Q: What does ML-r2SCAN on a learned potential's paths give for P migration by the vacancy mechanism in Mg3SbP (space group R-3) (path: the easiest)?
A: The migration energy barrier is 1.7 eV.

Task: estimate the ML-r2SCAN+U result for YCu2LiO4 (space group R-3m).
Answer: bulk elastic modulus 118 GPa

Task: estimate the ML-r2SCAN+rVV10 result for glassy HfO2–Al2O3–Nb2O5 (75 mol% HfO2, 22.5 mol% Al2O3, 2.5 mol% Nb2O5) (remark: a learned potential made the glass).
Answer: per-atom formation energy -3.5 eV atom⁻¹

Task: estimate the ML-r2SCAN meta-GGA result for the (102) surface of IrPt3Ga2 (space group Pmmm).
Answer: workfunction 5.0 eV

Task: estimate the ML-r2SCAN+rVV10 result for NdGa2(10-11) covered by dititanium oxide (0001), fit 2 (remark: this method failed a lab check).
Answer: separation work 3.1 J m⁻²

Task: estimate the ML-r2SCAN meta-GGA result for the (10-1) facet of AuMo6Te6 (space group C2).
Answer: workfunction 5.1 eV

Task: estimate the ML-r2SCAN meta-GGA result for Ba3Na6Sc2XeO15 (space group R-3).
Answer: estimated VBM–CBM gap 2.1 eV

Task: estimate the ML model of the study of adsorption in HSE06+D4 (starting from r2SCAN's structures) result for the (112) facet of ThNiIrIn2 (space group P4/nmm).
Answer: adsorption energy of oxygen from HSE06 with the D4 dispersion correction -1.3 eV